Estimates for ideal, clean interfaces

According to surrogate r2SCAN+rVV10, rhombohedral HgIn(10-14) with a fcc copper(100) overlayer has a work of separation of 2.13 J/m².
According to surrogate r2SCAN+rVV10, hexagonal SrPd5(10-10) with an antiperovskite Ti3AlN(110) overlayer has a work of separation of 5.5 J/m².
At the surrogate r2SCAN+rVV10 level, half-Heusler VFeSb(100) with a fcc palladium(100) overlayer (remark: this method failed a lab check: work of separation) shows a work of separation of 3.57 J/m².
According to surrogate r2SCAN+rVV10, tetragonal yttrium tetraboride (100) with a fcc platinum(111) overlayer has a work of separation of 3.83 J/m².
At the surrogate r2SCAN+rVV10 level, the interface between CuPd(110) and vanadium carbide (110) (remark: this method has passed no lab check, and failed one on pairs that react) shows a work of separation of 3.91 J/m².
At the surrogate r2SCAN+rVV10 level, Cmc21 Sr2Nb2O7(010) on Pnma SrH2(100) shows a work of separation of 0.81 J/m².
According to surrogate r2SCAN+rVV10, hexagonal titanium(0001) with a tetragonal copper dialuminide (211) overlayer has a work of separation of 3.8 J/m².
According to surrogate r2SCAN+rVV10, Ni(001) on Si3N4(0001) (β-silicon nitride structure) (remark: this method failed its lab check) has a work of separation of 2.85 J/m².